SrAl4O7 (space group C2/c), Mg on Al's site
functional: ML-HSE06
remark: further charges may be stable
ε(0/-) − E_v: 0.88 eV

strontium aluminum phosphide (Sr3Al2P4) (space group C2/c), C substituting for P (C_P)
functional: ML-HSE06
remark: further charges may be stable
ε(0/-) − E_v: 0.43 eV

MgRh2O4 (space group Fd-3m), Rh on Mg's site
functional: ML-r2SCAN with HSE06 band edges
remark: further charges may be stable
ε(0/-) − E_v: 2.69 eV

ordered Zn0.75Cd0.25Se (space group I-42m), Se-on-Zn antisite defect (Se_Zn)
functional: ML-r2SCAN with HSE06 band edges
remark: further charges may be stable
ε(0/-) − E_v: 1.79 eV

Ba3LaInP4 (space group R3m), P vacancy
functional: ML-r2SCAN+rVV10 with HSE06 band edges
remark: further charges may be stable
ε(0/-) − E_v: 1.14 eV

copper titanium selenide (Cu2TiSe3) (space group C2/m), Fe substituting for Cu (Fe_Cu)
functional: ML-r2SCAN with HSE06 band edges
remark: further charges may be stable
ε(0/-) − E_v: 0.79 eV

ordered Mg0.75Cd0.25Se (space group Pmn21), Cd-on-Se antisite defect (Cd_Se)
functional: ML-HSE06
remark: further charges may be stable
ε(0/-) − E_v: 3.13 eV

La2YScCu2S7 (space group P3m1), Mg substituting for Y (Mg_Y)
functional: ML-HSE06
remark: further charges may be stable
ε(0/-) − E_v: 0.07 eV

Sn2SSe (space group R3m), S vacancy
functional: ML-DD-RSH-CAM
remark: further charges may be stable
ε(0/-) − E_v: 0.24 eV

C7H10AgN3O3 (space group P-1), vacant C site (Va_C)
functional: ML-HSE06
remark: further charges may be stable
ε(0/-) − E_v: 2.79 eV

TlSiBO4 (space group P42/mnm), V on Si's site
functional: ML-PBE0
remark: further charges may be stable
ε(0/-) − E_v: 3.15 eV

calcium aluminum phosphide (Ca3Al2P4) (space group C2/c), Mg substituting for Al (Mg_Al)
functional: ML-DD-RSH-CAM
remark: further charges may be stable
ε(0/-) − E_v: 0.03 eV

MgBeSn2P4 (space group I-4), O on P's site
functional: ML-HSE06
remark: further charges may be stable
ε(0/-) − E_v: 0.90 eV

barium molybdenum oxide (BaMoO4) (space group I41/a), Nb substituting for Mo (Nb_Mo)
functional: ML-r2SCAN with HSE06 band edges
remark: further charges may be stable
ε(0/-) − E_v: 1.73 eV

rhodium fluoride (RhF3) (space group R-3c), S substituting for F (S_F)
functional: ML-HSE06
remark: further charges may be stable
ε(0/-) − E_v: 2.78 eV

BaSr2Ta2Si2N8 (space group Pca21), Sr-on-N antisite defect (Sr_N)
functional: ML-r2SCAN with HSE06 band edges
remark: further charges may be stable
ε(0/-) − E_v: 3.08 eV

lanthanum titanium selenide (La2TiSe5) (space group Pnma), Ti-on-La antisite defect (Ti_La)
functional: ML-r2SCAN with HSE06 band edges
remark: further charges may be stable
ε(0/-) − E_v: 1.01 eV

Ge3O3N2 (space group Cm), vacant N site (Va_N)
functional: ML-r2SCAN with HSE06 band edges
remark: further charges may be stable
ε(0/-) − E_v: 2.96 eV

strontium zinc bismuth phosphide (Sr2ZnBiP) (space group P21/m), Mg substituting for Bi (Mg_Bi)
functional: ML-HSE06
remark: further charges may be stable
ε(0/-) − E_v: 0.25 eV

calcium tungsten oxide (Ca2W3O8) (space group P63mc), vacant Ca site (Va_Ca)
functional: ML-HSE06
remark: further charges may be stable
ε(0/-) − E_v: 0.89 eV

Y2O2Te (space group I4/mmm), C substituting for O (C_O)
functional: ML-r2SCAN with HSE06 band edges
remark: further charges may be stable
ε(0/-) − E_v: 0.43 eV

SrLu2Si3O10 (space group P-1), O self-interstitial (O_i)
functional: ML-r2SCAN with HSE06 band edges
remark: further charges may be stable
ε(0/-) − E_v: 2.74 eV

zinc beryllium selenide (ZnBe2Se3) (space group Cc), Si substituting for Zn (Si_Zn)
functional: ML-HSE06
remark: further charges may be stable
ε(0/-) − E_v: 3.04 eV

lanthanum hafnium oxide (La2Hf2O7) (space group Fd-3m), Ag substituting for La (Ag_La)
functional: ML-DD-RSH-CAM
remark: further charges may be stable
ε(0/-) − E_v: 2.11 eV